Crystal & Symmetry & Method & Static dielectric constant \\
\hline
Ba(AsO3)2 & C2/c & ML-r2SCANh & 10 \\
Be$_{3}$Tl$_{9}$B$_{3}$Se$_{2}$S$_{13}$ & #8 & ML-r2SCAN and r2SCAN+rVV10 & 22 \\
Mg3CdSe8 & R-3 & ML-HSEsol & 12 \\
Na$_{5}$Mn$_{2}$GaF$_{12}$ & #2 & ML-r2SCAN+U and HSE06 & 9 \\
Mg$_{2}$GeSiAs$_{4}$ & #69 & ML-r2SCAN and r2SCAN+rVV10 & 12 \\
Hf8Sn2Ge3F52 & R3 & ML-r²SCAN & 7 \\
CdCu2F6 & Pnma & ML-r2SCAN and HSE06 & 7 \\
NaInP$_{2}$Se$_{6}$ & #43 & ML-r2SCAN and r2SCAN+rVV10 & 8 \\
CaMg2N2 & P-3m1 & ML-r2SCANh & 15 \\
digallium tritelluride & #9 & ML-r2SCAN and r2SCAN+rVV10 & 13 \\
La$_{4}$Sc$_{2}$Se$_{3}$S$_{6}$ & #148 & ML-r2SCAN and r2SCAN+rVV10 & 19 \\
Li$_{8}$Mg$_{3}$ZnGe$_{4}$Te$_{16}$ & #2 & ML-HSE06 & 9 \\
Nd2Ti2O7 & Fd-3m & ML-r²SCAN & 179 \\
BiAl3Te6 & P-1 & ML-r2SCAN and r2SCAN+rVV10 & 14 \\
UTeO$_{6}$ & #1 & ML-r2SCAN+U & 16 \\
Li$_{2}$YScS$_{4}$ & #10 & ML-r²SCAN & 21 \\